1. a-Se-Te-Ta (15 at.% Te and 8 at.% Ta, balance Se): ML-r2SCAN with HSE06's shift (remark: a learned potential made the glass; this method failed a lab check) predicted Tauc gap energy E<sub>T</sub> 1.1 eV
2. amorphous aluminum barium silicon strontium oxide (Al<sub>0.81</sub>Ba<sub>0.09</sub>Si<sub>0.07</sub>Sr<sub>0.03</sub>O<sub>1.475</sub>): ML-r2SCAN with HSE06's shift (remark: a learned potential made the glass; this method failed a lab check) predicted Tauc gap energy E<sub>T</sub> 5.7 eV
3. amorphous zirconium lanthanum titanium oxide (La/(Zr+La+Ti) = 0.41, Ti/(Zr+La+Ti) = 0.11): ML-r2SCAN with HSE06's shift (remark: a learned potential made the glass; this method failed a lab check) predicted Tauc gap energy E<sub>T</sub> 4.7 eV
4. a-Se-As-Ag (42 at.% As and 5 at.% Ag, balance Se): ML-r2SCAN with HSE06's shift (remark: a learned potential made the glass; this method failed a lab check) predicted Tauc gap energy E<sub>T</sub> 1.3 eV
5. a-SiAlLaON (22 at.% Si, 10.8 at.% Al, 8.7 at.% La, 29.3 at.% O and 29.3 at.% N): ML-r2SCAN with HSE06's shift (remark: a learned potential made the glass; this method failed a lab check) predicted Tauc gap energy E<sub>T</sub> 4.6 eV
6. a-Si-Ge-Te-Ga (30 at.% Ge, 21 at.% Te and 11 at.% Ga, balance Si): ML-r2SCAN with HSE06's shift (remark: a learned potential made the glass; this method failed a lab check) predicted Tauc gap energy E<sub>T</sub> 0.7 eV
7. a-Te-Si-Ge (13 at.% Si and 5 at.% Ge, balance Te): ML-r2SCAN with HSE06's shift (remark: a learned potential made the glass; this method failed a lab check) predicted Tauc gap energy E<sub>T</sub> 0.7 eV
8. amorphous hafnium yttrium lanthanum oxide (Hf<sub>0.88</sub>Y<sub>0.07</sub>La<sub>0.05</sub>O<sub>1.94</sub>): ML-r2SCAN with HSE06's shift (remark: a learned potential made the glass; this method failed a lab check) predicted Tauc gap energy E<sub>T</sub> 5.5 eV
9. a-S-As (23 at.% As, balance S): ML-r2SCAN with HSE06's shift (remark: a learned potential made the glass; this method failed a lab check) predicted Tauc gap energy E<sub>T</sub> 2.2 eV
10. a-PSiON (18 at.% P, 16 at.% Si, 44.2 at.% O and 21.8 at.% N): ML-r2SCAN with HSE06's shift (remark: a learned potential made the glass; this method failed a lab check) predicted Tauc gap energy E<sub>T</sub> 5.6 eV
11. amorphous titanium tantalum oxide (Ta/(Ti+Ta) = 0.38): ML-r2SCAN with HSE06's shift (remark: a learned potential made the glass; this method failed a lab check) predicted Tauc gap energy E<sub>T</sub> 4.2 eV
12. a-SiBON (31.8 at.% Si, 10 at.% B, 17.5 at.% O and 40.7 at.% N): ML-r2SCAN with HSE06's shift (remark: a learned potential made the glass; this method failed a lab check) predicted Tauc gap energy E<sub>T</sub> 4.7 eV
13. amorphous silicon yttrium phosphorus oxide (Y/(Si+Y+P) = 0.28, P/(Si+Y+P) = 0.17): ML-r2SCAN with HSE06's shift (remark: a learned potential made the glass; this method failed a lab check) predicted Tauc gap energy E<sub>T</sub> 6.8 eV
14. amorphous aluminum lead oxide (Pb/(Al+Pb) = 0.25): ML-r2SCAN with HSE06's shift (remark: a learned potential made the glass; this method failed a lab check) predicted Tauc gap energy E<sub>T</sub> 3.9 eV
15. amorphous aluminum boron zinc oxide (Al<sub>0.84</sub>B<sub>0.1</sub>Zn<sub>0.06</sub>O<sub>1.47</sub>): ML-r2SCAN with HSE06's shift (remark: a learned potential made the glass; this method failed a lab check) predicted Tauc gap energy E<sub>T</sub> 5.3 eV
16. amorphous lead hafnium tungsten tellurium oxide (Hf/(Pb+Hf+W+Te) = 0.22, W/(Pb+Hf+W+Te) = 0.12, Te/(Pb+Hf+W+Te) = 0.08): ML-r2SCAN with HSE06's shift (remark: a learned potential made the glass; this method failed a lab check) predicted Tauc gap energy E<sub>T</sub> 3.3 eV